Predictions of a model fitted to DFT for known or invented materials (not first-principles results).

Within an ML model of a dielectric-dependent hybrid with spin–orbit coupling, the interface of Y0.5La0.5InO3 with KNbO3, pseudomorphic on Ba0.5Pb0.5SnO3(001) (remark: this method failed a lab check) is found to have a ΔE_c (KNbO3 relative to La0.5Y0.5InO3) of -1.75 eV.
Bi(0001) on PbWO4(001) (scheelite structure) was studied in ML-r2SCAN+rVV10 with HSE06 band edges, where its Schottky barrier Φ_n equals 1.10 eV.
Within ML-hybrid DFT (HSE06), AcInO3 in Pna21 is found to have an optical permittivity ε_opt of 4.12.
Ca2AuAs in P21/m was studied in ML-DFT (r2SCAN) (remark: without LO-TO splitting), where its highest Γ-point phonon frequency equals 199 cm⁻¹.
LaPt5 on SiGe(001) was studied in ML-r2SCAN with HSE06 band edges (remark: this method failed a lab check), where its Schottky barrier Φ_n equals 0.76 eV.
The neutral strontium vacancy in In4Np2SrGeBr16 in #10 (Sr-rich) was studied in ML-r2SCAN+rVV10, where its formation enthalpy equals 6.95 eV.
Within ML-DFT (r2SCAN), a-W72Al15P13 (remark: a learned potential made the glass; the modulus is about 15% above a fully relaxed glass's) is found to have a modulus of elasticity in tension of 214 GPa.
SnZnSb2 in #156 was studied in ML-hybrid DFT (HSE06), where its predicted E_gap equals 0.00 eV.
Within ML-r2SCAN with hybrid band edges, amorphous Sr0.5Ta0.5O1.5N0.17 on GaN (remark: a learned potential made the glass; this method failed a lab check) is found to have a ΔE_c (Sr0.5Ta0.5O1.5N0.17 relative to GaN) of 1.76 eV.
Ga2In3Ca2 in #12 was studied in ML-DFT (r2SCAN), where its K_0 equals 46.3 GPa.
Within ML-r2SCAN+rVV10 with HSE06 band edges, Fd-3m C (111) deposited on I4/mmm Rb2HgO2 (001), lattice match 2 is found to have a ΔE_v (C relative to Rb2HgO2) of -1.63 eV.
The (110) face of In5Cr3Zn3BeS16 in #14 (from the bulk band edges) was studied in ML-r2SCAN+rVV10, where its VBM depth below vacuum equals 6.13 eV.
Within ML-r2SCAN+rVV10, Rb2TeSe4 in #12 is found to have a hole effective mass m_p* of 0.75 mₑ.
amorphous Sb61P18Te21 was studied in ML-r2SCAN+rVV10 (remark: a learned potential made the glass), where its modulus of elasticity in tension equals 29.6 GPa.
P63mc MoN(11-20) on P42/mcm AgTaF6(001) was studied in ML-r2SCAN+rVV10 with HSE06 band edges (remark: this method failed a lab check), where its Schottky barrier Φ_n equals 1.15 eV.
The (101) face of Zn2Cu3O5 in #16 (from the bulk band edges) was studied in ML-hybrid DFT (HSE06), where its VBM depth below vacuum equals 6.24 eV.
Within ML-DFT (r2SCAN), TlAsO2 in #9 is found to have a total (electronic + ionic) dielectric constant of 14.9.
Within ML-r2SCAN+rVV10, a pair of N_Ga and Ga_N antisite defects in Ga4N3P in #25 (charge: 0) is found to have a formation energy of a pair of neighbouring anti-site defects of 10.66 eV.
Within ML-r2SCAN+rVV10 with HSE06 band edges, Fd-3m ZrMo2(110) on P-42m AgIn5Se8(001) (remark: this method failed a lab check) is found to have a Schottky barrier Φ_n of 0.71 eV.
Within ML-hybrid DFT (HSE06), Ti3HfPb4O12 in #107 is found to have a predicted E_gap of 3.29 eV.
Within ML-DFT (r2SCAN), amorphous Hf81Ti12Zr7 oxynitride with 77% N (remark: a learned potential made the glass) is found to have a static relative permittivity ε_r of 27.5.
Pd2Ac3 in #55 was studied in ML-DFT (r2SCAN), where its predicted E_gap equals 0.00 eV.
Within ML-r2SCAN+rVV10, Cmce Ba5Sb4 (100) with an I-4 Zr3Te (100) overlayer (remark: this method failed a lab check) is found to have a W_sep of 1.66 J/m^2.
Nb2AgO6 in #12 was studied in ML-DFT (r2SCAN), where its conduction-band effective mass equals 2.16 mₑ.